Mn$_{13}$Si$_2$I$_{24}$ in #147; ML-r2SCAN+U+rVV10; m$_h$ 2.64 m_e
junction between β-(In$_{0.25}$Ga$_{0.75}$)$_2$O$_3$ and β-Al$_{1.25}$In$_{0.25}$Ga$_{0.5}$O$_3$, strained to β-Al$_{0.25}$In$_{0.25}$Ga$_{1.5}$O$_3$ (010); an ML model of a dielectric-dependent hybrid + spin-orbit coupling (remark: this method failed a lab check); conduction band step from β-In$_{0.5}$Ga$_{1.5}$O$_3$ to β-Al$_{1.25}$In$_{0.25}$Ga$_{0.5}$O$_3$ 1.19 eV
(110)-oriented V$_3$La$_2$O$_8$ surface in #2, from the bulk band edges; ML-HSE06; IP 4.24 eV
(31$\bar{1}$)-oriented Cs$_4$RuC$_6$N$_6$ surface in #12; ML-r2SCAN+rVV10; IP 5.84 eV
ScMg$_3$ in #187; ML-r2SCAN+rVV10; bulk modulus B 45.0 GPa
Sc2O3 in R-3m, (0001) surface; ML-r2SCAN+rVV10; IP 8.10 eV
GaIn$_3$Sr$_4$ in #25; ML-r2SCAN; formation energy per atom -0.52 eV/atom
YI$_3$ in #176, iodine self-interstitial, under the most favorable growth conditions for the defect; ML-r2SCAN+rVV10 with HSE06 band edges (remark: further charges may be stable); defect formation energy at mid-gap 2.02 eV
(001)-oriented CuHoBaGeSi$_2$ surface in #69; ML-r2SCAN; WF 1.98 eV
junction between β-(In$_{0.25}$Ga$_{0.75}$)$_2$O$_3$ and β-Al$_{0.25}$In$_{0.25}$Ga$_{1.5}$O$_3$, strained to β-AlIn$_{0.25}$Ga$_{0.75}$O$_3$ ($\bar{2}$01); an ML model of a dielectric-dependent hybrid + spin-orbit coupling (remark: this method failed a lab check); valence band step from β-Al$_{0.25}$In$_{0.25}$Ga$_{1.5}$O$_3$ to β-In$_{0.5}$Ga$_{1.5}$O$_3$ 0.21 eV
Cu(111) coating on B-terminated Mo$_2$B(001); ML-r2SCAN+rVV10 (remark: this method failed a lab check); work of separation 3.60 J/m^2
Al$_2$Sr$_3$O$_6$ in #139, silicon substituting for aluminum; ML-HSE06 (remark: further charges may be stable); (+/0) charge transition level above the VBM 3.56 eV
Fd-3m SrPd2(100) on P42/nmc HfO2(100); ML-r2SCAN+rVV10 (remark: this method failed a lab check); work of separation 1.54 J/m^2
In0.25Al0.75As/AlP0.25Sb0.75 on In0.25Al0.75As(001); ML-HSE06 + spin-orbit coupling (remark: this method failed a lab check); valence band step from AlP$_{0.25}$Sb$_{0.75}$ to In$_{0.25}$Al$_{0.75}$As -0.76 eV
BiAcBa$_2$O$_6$ in #12, barium monovacancy, under the most favorable growth conditions for the defect; ML-r2SCAN with HSE06 band edges (remark: further charges may be stable); defect formation energy at mid-gap 2.39 eV
cubic ZrO$_2$(111)/cubic ZnS(110) interface; ML-r2SCAN+rVV10 (remark: this method failed a lab check); work of separation 0.69 J/m^2